However they are worded, all statements below give machine-learned estimates of the named method's results, not calculations or measurements. Some random noise has been added.

With the ML-estimated HSE functional, the pairing energy (neutral defects, energy cost of separating the pair) for the Co–C complex (Co_Zn–C_i) in cubic zinc sulfide works out to about 4.3 eV.
We report the ML-estimated r²SCAN relaxed separation energy per unit area for CuZn(110) bonded to Co2Si-structured Ni2Si(210) with 0.75 ML of Mn in between (remark: not checked against measurements) as about 3.01 J/m2.
Estimated binding energy of the complex for neutral defects (energy cost of separating the pair) for oxygen at the silicon position complexed with ruthenium in an interstitial position in zinc-blende SiGe (F-43m, ordered alloy) (ML-estimated HSE): 1.5 eV.
For a system consisting of a Br dopant on an O site complexed with a vanadium dopant on a Sc site in cubic scandium oxide, the ML-estimated HSE binding energy for neutral defects (positive if bound) is -0.1 eV.
Density functional theory with ML-estimated r²SCAN puts the energy of segregation (dopant at the optimal interface site minus dopant in the semiconductor) for an extra Zr atom between lattice sites at the buried interface of Pd2Si (Fe2P type)-covered Ge(111) (remark: an idealized interface) at about -3.01 eV.
[ML-estimated HSE] The pair binding energy (neutral pair from neutral constituents, positive means attraction) for W on Sn's site next to interstitial C in rutile SnO2 (P42/mnm) is 0.7 eV.
ML-estimated HSE predicts the binding energy E<sub>b</sub> (positive if bound) for neutral defects for Au replacing Ga neighboring the W interstitial in beta-Ga<sub>2</sub>O<sub>3</sub> to be 5.28 eV.
Checked the ML-estimated r²SCAN separation energy per unit area (after relaxation, impurity kept on the side that minimizes the energy) for the interface between Au(111) and Re-terminated rhenium diboride-structured ReB2(0001) containing 2.0 atoms/nm² of B (remark: not checked against measurements) and got 2.6 J/m2.
At the ML-estimated HSE level, the binding energy (positive if they attract) (between neutral defects) for interstitial Mo next to interstitial Ru in rutile GeO2 (P42/mnm) is -0.1 eV.
Method: ML-estimated r²SCAN; property: segregation energy per dopant atom; structure: a single Ta interstitial at the Si(001) face beneath a layer of ScPd2Ga (remark: an idealized interface); value: -1.5 eV.
The neutral binding energy (referenced to the two isolated neutral defects, positive if pairing is favoured) obtained with ML-estimated HSE for one Ta atom in place of a host Mo atom and a single Ag adatom on neighbouring sites in ML MoSe2 is 1.36 eV.
When the Mg_Si substitutional defect in the interfacial region of CuAl (relaxed from COD 9017528)/Si(111) (remark: an idealized interface) is treated with ML-estimated r²SCAN, the interfacial dopant segregation energy is -2.2 eV.
As for the complex formed by a substitutional N impurity at the O site and a substitutional Ag impurity at the Al site in θ-Al2O3 (C2/m), the pairing energy for neutral pair from neutral constituents (> 0 is attractive) with ML-estimated HSE comes out at 1.32 eV.
